Machine-learning estimates, not calculations

| Compound | Functional | Remark | Work of separation [J/m2] |
|---|---|---|---|
| Ba(110)/VB(111) | estimated r²SCAN+rVV10 | this method has passed no lab check, and failed one on pairs that react | 2.07 |
| P63/mmc AuSn(10-11) on Pnma TiB(210) | estimated r²SCAN+rVV10 | - | 2.63 |